# Estimates from a network trained on simulations for real and hypothetical materials (not calculations)

We ran ML-r2SCAN+rVV10 on La$_{3}$MnGaSe$_{7}$ (lanthanum manganese gallium selenide) (P6$_{3}$, No. 173) (T = 300 K) and found that its median speed (heat carriers) is 2.00 km/s. We ran ML-DFT (PBEsol) on LiCu$_{2}$O$_{4}$ (lithium copper oxide) (Fd$\bar{3}$m, No. 227) and found that its magnetisation is 0.254 T. When FePdF6 (R-3) is calculated with ML-r2SCAN+U, the hole mass (along c) is 2.02 m_e. When C12H11MnBiO5S (P-1) is calculated with ML-r2SCAN+rVV10 shifted to the HSE06 gap, the onset of direct absorption at 10 per μm is 4.31 eV. When CoAl(110) on an anti-anatase-structured Mo$_{2}$N(100) substrate is calculated with ML-r2SCAN+rVV10 (remark: this method failed a lab check), the contact angle is 71 degrees. We ran ML-r2SCAN+U on Ba$_{7}$Cu$_{16}$MnO$_{24}$ (barium copper manganese oxide) (P1, No. 1) and found that its lead of parallel spins over the best other order is -47 meV per magnetic atom. When intermetallic Pt$_{4}$MgPu$_{5}$ (P4/mmm, No. 123) is calculated with ML-DFT (r2SCAN), the cohesive energy is 4.99 eV/atom. We ran ML-DFT (r2SCAN) on the neutral V$_\text{Ru}$ defect in Ca$_{3}$RuO$_{5}$ (calcium ruthenium oxide) (Pmma, No. 51) (under ruthenium-rich conditions) and found that its unrelaxed formation energy is 6.4 eV. When intermetallic Zn$_{3}$Ga$_{2}$Al$_{3}$ (Immm, No. 71) is calculated with ML-DFT (r2SCAN), the interband ε2 (0.75 eV) is 67. We ran ML-DFT (r2SCAN) on intermetallic Ag$_{9}$Au$_{2}$Ru (P4/mmm, No. 123) and found that its cohesive energy with spin-orbit coupling is 3.17 eV/atom. We ran ML-DFT (r2SCAN) on Ni$_{2}$IrSi (nickel iridium silicide) (P4/mmm, No. 123) (remark: probably metallic, and in good metals electrons carry most of the heat) and found that its minimum lattice thermal conductivity is 1.36 W/(m K). When intermetallic Sr$_{2}$CaAl$_{6}$Sn$_{6}$ (P4mm, No. 99) is calculated with ML-DFT (r2SCAN), the states at Fermi level with spin-orbit coupling is 0.271 per eV per atom.